RbErZnSe$_{3}$ [Cmcm], Ca$_{Er}$ defect by an ML model of the study of a defect (r²SCAN+rVV10, against HSE06's band edges, with one trapped carrier's self-interaction removed) (remark: further charges may be stable) => defect formation energy at mid-gap under the most favorable growth conditions -0.35 eV
C$_{13}$H$_{18}$O$_{6}$ [C2] by ML-r²SCAN+rVV10 => m$_{e}$* 7.9 mₑ
MgS(100)/NdPdBi(100) interface by ML-r²SCAN+rVV10 with HSE06 band edges (remark: 4f levels left out) => hole barrier from MgS into NdPdBi -2.96 eV
glassy Al$_{0.33}$Sc$_{0.26}$Si$_{0.24}$Ta$_{0.17}$O$_{1.63}$N$_{0.1}$ by ML-r2SCAN meta-GGA (remark: a learned potential made the glass) => predicted E$_{g}$ including tail states 3.62 eV
Ag$_{5}$Ge [Cmmm] by ML-r2SCAN meta-GGA => bulk modulus K 99 GPa
elemental bismuth (Bi) [Fd$\bar{3}$m], single rhodium impurity atom by ML-r2SCAN meta-GGA => solution energy relative to the elemental solute 0.99 eV
TlSmMo$_{2}$O$_{8}$ [P4/nnc] by ML-r2SCAN meta-GGA => m$_{e}$* 1.66 mₑ
La2CuInSe4 [Cmcm], (100) surface, from the bulk band edges by ML-HSE06 hybrid DFT => ionization energy 4.79 eV
Ru(0001)/ζ-Fe2N-type Mo$_{2}$C(110) interface by ML-r²SCAN+rVV10 (remark: this method failed a lab check) => work of separation 4.70 J/m2
C$_{14}$H$_{8}$Br$_{2}$O$_{2}$ [P2$_{1}$2$_{1}$2] by ML-r²SCAN+rVV10 => m$_{h}$* 5.6 mₑ
Ag(111)/lithium niobate-type LiTaO$_{3}$(10$\bar{1}$0) interface by ML-r²SCAN+rVV10 with HSE06 band edges => φ$_{Bn}$ 1.52 eV
RaGdCuS3 [Cmcm], (112) surface by ML-r²SCAN+rVV10 => ionization energy 4.13 eV
Ni$_{8}$Ge [I4/mmm], (3 0 1)-oriented surface by ML-r2SCAN meta-GGA => surface energy γ 1.91 J/m2
amorphous Ta13Sb12Ge75 by ML-r²SCAN+D3 (remark: a learned potential made the glass) => formation energy E$_{f}$ -0.29 eV per atom
FrCuPaS$_{3}$ [Cmcm] by ML-r²SCAN+rVV10 => heat of formation -1.54 eV per atom
Au$_{3}$In$_{2}$Bi$_{2}$ [C2/m], (1 0 0)-oriented surface by ML-r²SCAN+rVV10 => surface energy γ 0.64 J/m2
TbPtSb [F-43m], Ge on Sb's site, in the growth that favours it most by ML-r²SCAN with HSE06 band edges (remark: further charges may be stable) => formation energy ΔE$_{f}$ with the Fermi level at the center of the bandgap 0.08 eV
Si$_{2}$OS$_{3}$ [C2], temperature: 300 by ML-r²SCAN+rVV10 => Tr(κ$_{L}$)/3 of the isotopically pure material at 300 K (BTE, r2SCAN functional) 12.6 W m⁻¹ K⁻¹
RuAl(110)/rock salt-type SrO(110) interface by ML-r²SCAN+rVV10 with HSE06 band edges => φ$_{Bn}$ 1.50 eV
MgZn$_{2}$Se$_{3}$ [Cc], (0 1 0)-oriented surface by ML-r2SCAN meta-GGA => r²SCAN ΔE$_{ads}$(O) 1.52 eV
amorphous Ge28As28S44 by ML-r²SCAN+D3 (remark: a learned potential made the glass) => predicted band gap excluding tail states 1.70 eV
amorphous Zr$_{0.9}$Er$_{0.1}$O$_{1.95}$/1L-MoS$_{2}$ by ML-r²SCAN with hybrid band edges (remark: a learned potential made the glass; this method failed a lab check; 4f levels left out) => electron barrier height 2.02 eV
cuprous tetrachloroaluminate (CuAlCl$_{4}$) [P$\bar{4}$2c], Cl$_{i}$ defect by ML-HSE06 hybrid DFT (remark: further charges may be stable) => (-1/0) acceptor level above the valence band 1.38 eV
amorphous W43Si45Bi12 by ML-r²SCAN+rVV10 (remark: a learned potential made the glass) => ΔE$_{f}$ 0.24 eV per atom
Mg$_{4}$Sb$_{2}$O$_{9}$ [P$\bar{3}$c1], (0001)-oriented surface by ML-r2SCAN meta-GGA => ionization energy 5.85 eV
glassy (Nb$_{2}$O$_{5}$)$_{0.754}$(CaO)$_{0.246}$ by ML-r²SCAN+rVV10 (remark: a learned potential made the glass) => material density 4.20 g cm⁻³
two-layer FeOBr slab by ML-r²SCAN+rVV10 (remark: this method failed a lab check) => work of separation 0.232 J/m2
Y in Al at 650 K by ML-r2SCAN meta-GGA => GB segregation free energy -0.92 eV
In$_{0.5}$Al$_{0.1875}$Ga$_{0.3125}$As/GaSb$_{0.25}$P$_{0.75}$, coherently strained to (001)-oriented Al$_{0.375}$Ga$_{0.625}$As by ML-HSE06+SOC (remark: this method failed a lab check) => electron barrier from In$_{0.5}$Al$_{0.1875}$Ga$_{0.3125}$As into GaP$_{0.75}$Sb$_{0.25}$ 0.46 eV
Hf(0001)/rhombohedral perovskite-type LaAlO$_{3}$(11$\bar{2}$0) interface by ML-r²SCAN+rVV10 with HSE06 band edges => φ$_{Bn}$ 0.96 eV
Zr$_{2}$MoAsPO$_{12}$ [Pbcn] by ML-r2SCAN meta-GGA => total (electronic + ionic) dielectric constant 9.1
PdRhPtO$_{6}$ [P4$_{2}$nm] by ML-r2SCAN meta-GGA => shear modulus 91 GPa